Estimates, from a fitted model

Columns: ML-estimated band-gap energy [electron-volts]; ML-estimated formation enthalpy [eV atom⁻¹]
gallium tin silver selenide (Ga₃SnAg₃Se₈): 1.70, -0.50
lithium aluminum selenide (LiAlSe₁₄): 1.64, -0.29
Cu1.8S0.94Te0.06: 2.04, -0.25
SrY2Ti3O10: 3.34, -3.57
Sr2ZnO2Br2: 3.55, -2.52
CsSnSe3: 1.84, -0.80
Dy₀.₉₉Gd₀.₀₁Fe₄Rb₃O₁₂: 0.70, -1.89
K₀.₂₅Rb₀.₇₅ZnV₃O₉: 2.53, -2.31
ZnH₆P₂Cl₂: 5.11, -0.44
indium gallium nitride (In₀.₉Ga₀.₁N): 1.12, -0.14
Hg₃AsSe₄I₀.₆Br₀.₄: 2.09, -0.26
V₈Nb₃Ce₃Ge₂S₂₈: 0.51, -1.26
lutetium tungsten selenide (Lu₂WSe₆): 0.93, -1.19
calcium cobalt molybdenum oxide (Ca₂CoMoO₆): 1.45, -2.52
Al0.006In0.994As (F-43m): 0.40, -0.30
Si₀.₆Ge₀.₄O₂: 7.09, -2.69
strontium copper manganese oxide (SrCu₀.₉Mn₀.₁O₂): 1.23, -2.00
silver gallium tin selenide (AgGaSnSe₄): 1.57, -0.49
potassium gadolinium copper oxide (KGdCuO₃): 1.68, -2.31
Pr₅H₉Cl₄Co₂NO₂: 2.53, -1.57
MgGeTeO₆: 4.46, -1.92
Sr3Ga2P4: 1.61, -1.00
Li0.02Ag0.98GaSe2 (I-42d): 1.79, -0.52
NaNbLa₀.₀₀₇₂Nd₀.₀₀₀₄O₃: 3.50, -2.71